crystal, method, remark, electron barrier [eV]
Ge₀.₆Mg₀.₄O₁.₃₇N₀.₁₅ in contact with Si, ML-r²SCAN with hybrid band edges, a learned potential made the glass; this method failed a lab check, 0.6